Neither calculated nor measured, every value below is a machine-learned model's estimate of what the named method would find. Some random noise has been added.

We consider one Mo atom in an interstitial position in the first coordination shell of one Cu atom in an interstitial position in C (remark: all defects neutral), for which the estimated HSE06 defect-defect binding energy is about 3.4 eV.
When the Co_i defect and the Pd interstitial side by side in zinc-blende InP is treated with estimated HSE06, the pairing energy (isolated neutral defects minus neutral pair, positive if bound) is about 0.9 eV.
The estimated r2SCAN data give the impurity-modified work of separation for TiSi2(111) (C49 structure) coated with TiN(001), with 5.8e14 C atoms per square centimetre at the boundary (remark: not checked against measurements) as 1.1 J/m².
Density functional theory with estimated HSE06 puts the neutral complex binding energy for a pair of adjacent defects in SiGe, ordered as zinc blende (the real alloy is random) comprising the Mn_Ge substitutional defect and an extra W atom between lattice sites at 2.28 eV.
The table lists the estimated r2SCAN+rVV10 work of separation (relaxed, with the impurity staying on whichever surface gives the lower energy) for the Ir(001)/bixbyite-type Y2O3(110) stack with P at a dose of 1.4e15 cm^-2 between the layers (remark: this method failed a lab check: a work of adhesion's change between two substrates) as about 1.3 J/m2.
What does estimated r2SCAN give for the segregation energy per dopant atom of Ga on the Si sublattice in the interfacial region of Ta5B6 (relaxed from COD 1511648)/Si(110) (remark: an idealized interface)? -1.0 eV.
The estimated r2SCAN prediction for the interface segregation energy (referenced to the dopant inside the semiconductor, negative if the best interface site attracts it) of the amorphous Sc0.9Hf0.1O1.55/Si(001) heterointerface hosting a substitutional B atom (remark: an idealized interface; a learned potential made the glass) is -0.3 eV.
The short answer is that the estimated HSE06 interstitial-to-cluster binding energy for Li at an interstitial site attached to a single Ga3V defect in Ge (remark: all defects neutral) is 1.46 eV.
The dopant segregation energy obtained with estimated r2SCAN for an extra B atom between lattice sites in the interfacial region of ErBi/Si(111) (remark: an idealized interface) is -2.89 eV.
We consider aluminium diboride-type ScB2(10-11) covered first with 0.14 ML of S and then with RuAl(110) (remark: this method has passed no lab check, and failed one on pairs that react), for which the estimated r2SCAN+rVV10 work of adhesion (energy per area to part the interface into relaxed surfaces, leaving the impurity where the energy is lower) is about 1.9 J/m2.
